Estimates, from a fitted model

Columns: ML-estimated heat conductivity [W/mK]; ML-estimated melting point [kelvins]; ML-estimated Debye temperature Θ_D [K]; ML-estimated formation enthalpy [eV/atom]
K₂Li₂GeO₄ is 1.9 1237 413 -2.14
Nd₃Al₅O₁₂ is 8 2121 631 -3.62
Ag₃BS₃ is 0.48 868 148 -0.24
LiTi₂InO₆ is 3.6 1677 539 -2.82
YbMg1.99Zn0.01Sb2 is 2.6 1437 242 -0.81
Cs₃Sb₂Cl₁₃ is 0.66 590 127 -1.43
Na₉BiTe₆ is 0.66 1012 178 -0.88
Al5AgS8 is 2.3 1459 341 -1.22
Yb2Tm6Hf2Mo3O25 is 2.1 2099 402 -3.39
NaAg₃Se₂ is 0.36 1052 170 -0.42
Cs₃La₂Cl₉ [#164] is 0.73 1020 165 -2.59
Na2GeS3 [Cmc21] is 1.6 910 258 -1.01
Y3AlCoS7 is 1.5 1610 333 -1.85
Ag₃SbSe₃ [#62] is 0.24 748 117 -0.18
LaGeAlO5 is 3.3 1866 497 -3.10
RuPbIO₂ is 1.6 1134 182 -0.95
YS₂ is 2.9 1764 349 -2.00
Sr₆Te₅S is 3.2 2039 217 -2.04
Ti₀.₃₈S₀.₆₂ is 2.1 1654 429 -1.56
Na₅NbSe₅ is 0.9 981 189 -1.17
Cd₃Te₂Br₂ is 0.64 915 136 -0.72
Ga₂SbO₄Br₇ [#14] is 1.3 508 143 -1.05
Ti2CdS5 is 1.4 1340 305 -1.26
SmPdSb₂ is 11 1520 229 -0.92